None of the values below was calculated or measured; each is a machine-learned estimate of what the named method would yield. Some random noise has been added.

The value we adopt for the surrogate HSE06 binding energy (neutral pair relative to its separate neutral parts, positive if bound) of Hf occupying one Si site adjacent to a single N interstitial in silicon is about 2.1 eV.
Result for substitutional Mo on the Ce site and the Ca_Ce substitutional defect in adjacent positions in the fluorite CeO2 lattice (remark: all defects neutral), surrogate HSE06 level, binding energy: 1.1 eV.
Within the surrogate HSE06 approximation, the complex binding energy (sum of the two neutral formation energies minus that of the neutral pair) for the P_In substitutional defect and substitutional O on the As site on neighbouring sites in In0.5Ga0.5As, with In and Ga in alternate (001) planes (the real alloy is mostly random) takes the value about 1.1 eV.
For reference, the surrogate HSE06 neutral-pair binding energy (positive when the pair is more stable than its separate neutral parts) for the C-on-O substitution immediately neighbouring N at an interstitial site in Ga2O3 is 3.8 eV.
The short answer is that the surrogate r2SCAN energy of segregation (dopant at the optimal interface site minus dopant in the semiconductor) for the TaB2/Si(001) interface with C substituting for Si (remark: an idealized interface) is -0.45 eV.
